# Values estimated by a neural network for real and hypothetical materials (not simulated directly)

Calculations on Ac3InSe6 [Cmc2_1] with ML-HSE06 yield a predicted electronic band gap of 2.49 eV.
With ML-HSE06, we obtain for Mg2CrRh9 [P4/mmm] a predicted electronic band gap of 0.00 eV.
With ML-DD-r²SCANH, we obtain for K2MoO2F4 [Cm] a predicted electronic band gap of 7.83 eV.
With ML-GW (G₀W₀@r²SCAN), we obtain for Mg2SiTeSe3 [R3] a predicted electronic band gap of 3.69 eV.
Calculations on Ca2Y12In3Se12 [P6_3/mcm] with ML-HSE06 yield a predicted electronic band gap of 0.00 eV.
Calculations on kesterite Ag2ZnSnTe4 with ML-evGW0 yield a predicted electronic band gap of 0.92 eV.
Calculations on Ba2GeS5 [Cm] with ML-HSE06 yield a predicted electronic band gap of 2.62 eV.
With ML-HSE06, we obtain for BeGeI4 [P2/c] a predicted electronic band gap of 3.30 eV.